Estimates, from a fitted model

For each compound: ML-estimated band-gap energy [eV]; ML-estimated Debye temperature [kelvins]; ML-estimated shear modulus [GPa]; ML-estimated heat conductivity [W/(m K)]
In0.5B0.5BiS3O9: 3.84, 274, 18.1, 1.32
CuP4 (P-1, #2): 1.22, 452, 47.6, 6.0
Cs2K0.95Tl0.05InCl6: 4.50, 168, 9.2, 0.65
BaSi0.02Ge0.98O3: 4.82, 316, 29.2, 2.28
Ca0.6Fe0.4O: 2.01, 489, 61, 4.47
InIO: 2.59, 177, 17.7, 2.81
MnSe0.01S0.99: 3.14, 309, 24.9, 4.42
Bi3FeO6: 2.21, 260, 33.0, 1.64
FeSn2N6S6: 2.15, 231, 12.3, 2.99
AsOBr (P21/c, #14): 3.45, 171, 10.3, 1.76
Pb3MnRuO7 (I4/mmm, #139): 1.08, 259, 38.7, 1.08
Te3S8: 1.98, 174, 10.1, 1.55
TmNaZnTe3: 1.60, 168, 15.0, 0.93
WSe1.84O0.16: 1.52, 231, 36.9, 17.5
K0.5952Na0.3968Lu1.096Gd0.03S2: 3.83, 281, 32.5, 2.82
Al0.86In0.14Sb (F-43m, #216): 1.58, 275, 28.9, 11.6
Cs2.85Rb0.15Bi2Cl9: 3.15, 143, 7.4, 0.302
Ho0.1Er1.9Mo3O12: 3.41, 325, 30.2, 2.41
LaV2BiO8: 2.62, 325, 35.5, 1.69
Li2Ta4Se4O19: 4.27, 330, 36.3, 1.90
La5As2Se9Cl3: 1.97, 226, 23.3, 0.84
Cr0.97Co0.03GeSe3: 0.98, 230, 21.6, 2.57
Ga0.8Al1.2Se3 (Cc, #9): 2.72, 256, 22.3, 1.42
aluminum iodate: 4.26, 280, 24.9, 1.58